Estimates, from a fitted model

ML-estimated Debye temperature [K]
Sc2SeO2 [P-3m1] = 490
CoSnSe = 340
Re6Ni3H10S29 = 230
YbGe2Co = 260
TaMo2Pd2 = 320
LaCo0.2Cu0.8AsO = 290
Sc6Co = 340
V2NiC = 550